Q: What does ML-r2SCAN, without spin-orbit coupling give for Er<sub>2</sub>Sn<sub>2</sub>O<sub>7</sub> in #227?
A: The electron effective mass is 0.35 m_e.

Q: What does ML-HSE06 give for Ba15MgFeSb4 in Pmc21?
A: The estimated band gap is 0.00 eV.

Task: estimate the ML-HSEsol result for Lu<sub>4</sub>Ti<sub>3</sub>Zn<sub>3</sub>O<sub>15</sub> in #148.
Answer: formation energy -3.05 eV/atom

Task: estimate the ML-r2SCAN+rVV10 with HSE06 band edges result for Al<sub>3</sub>Sc(111) in contact with Sr<sub>2</sub>TiO<sub>4</sub>(001).
Answer: electron barrier -0.09 eV

Q: What does ML-r2SCAN give for the (110) surface plane of KSrP in #216?
A: The ionization potential is 2.90 eV.

Q: What does an ML model of a dielectric-dependent hybrid + SOC give for β-Al1.5In0.25Ga0.25O3/β-AlIn0.5Ga0.5O3 on β-Al0.5Ga1.5O3(010) (remark: this method failed a lab check)?
A: The electron barrier from the first layer into the second is -1.01 eV.

Task: estimate the ML-r2SCAN+rVV10 result for amorphous Ir85B15 oxide (remark: a learned potential made the glass).
Answer: Young's modulus 83 GPa

Q: What does ML-r2SCAN+rVV10 give for Sb<sub>43</sub>S<sub>22</sub>Ge<sub>21</sub>Ti<sub>14</sub> glass (remark: a learned potential made the glass)?
A: The Young's modulus is 42.8 GPa.

Q: What does ML-r2SCAN+rVV10 give for Ti<sub>2</sub>H<sub>9</sub>N<sub>4</sub>O<sub>5</sub>P in #63?
A: The hole mass is 2.13 m_e.

Q: What does ML-r2SCAN give for Ru2BiUO6 in P21/c?
A: The estimated band gap is 0.36 eV.

Q: What does ML-r2SCAN+rVV10 with HSE06 band edges give for KSmS<sub>2</sub>(10-14) with a VN(100) overlayer (remark: this method failed a lab check; 4f levels left out)?
A: The electron barrier is 0.88 eV.

Q: What does ML-HSE06 give for a silver substitutional on oxygen in CaGeO<sub>3</sub> in #62 (remark: further charges may be stable)?
A: The transition level above valence band (0/-1) is 3.41 eV.

Task: estimate the ML-r2SCAN result for N<sub>50</sub>B<sub>28</sub>Cu<sub>22</sub> glass (remark: a learned potential made the glass).
Answer: density 3.92 g/cm³

Q: What does ML-r2SCAN give for Y<sub>3</sub>Pt<sub>2</sub>In<sub>7</sub> in #65?
A: The plasma frequency is 4.03 eV.

Task: estimate the ML-r2SCAN result for Sr<sub>6</sub>La<sub>2</sub>MoWN<sub>10</sub> in #1.
Answer: formation energy -1.16 eV/atom

Q: What does ML-HSE06 give for Ni<sub>10</sub>(AsO<sub>4</sub>)<sub>6</sub>Se in #147?
A: The electronic permittivity is 3.72.